Au4ZnBa [F-43m] by ML-r2SCAN meta-GGA => reflectance (dip in reflectance) 44.8 %
Ir3CrMg10N11 [R3m] by ML-r2SCAN meta-GGA => reflectance (dip in reflectance) 20.3 %